ML-r²SCAN on a learned potential's paths predicts that vacancy-mediated sulfur self-diffusion in Sc2SiS [P-3m1, no. 164] (path: the easiest) has an activation energy for migration of 2.5 eV.
ML-r²SCAN+rVV10 with HSE06 band edges predicts that Ba2Si(100) [Pnma] contacted by hexagonal La(0001) (remark: this method failed a lab check) has an electron Schottky barrier of 0.0 eV.
an ML model of a learned potential gives amorphous As41Sb11Te48 a specific mass of 5.5 g cm⁻³.
ML-DFT (r2SCAN) gives the Ni–Pt antisite pair in Pt2Ni [I4/mcm, no. 140] (charge: 0) an E_f (close antisite pair) of 0.4 eV.
ML-DFT (r2SCAN) gives rhenium in aluminum at 800 K a free energy of solute segregation to grain boundaries of -0.3 eV.
ML-DFT (r2SCAN) predicts that Au2Al2Sn [I4/mmm, no. 139] has a bulk elastic modulus of 100 GPa.
ML-r²SCAN+rVV10 with HSE06 band edges gives the YPO4(100) (zircon structure)–Au(111) interface an electron Schottky barrier of 4.3 eV.
ML-HSE06 with spin-orbit coupling predicts that MnSrMg3 [R-3c, no. 167] has an estimated bandgap of 0.0 eV.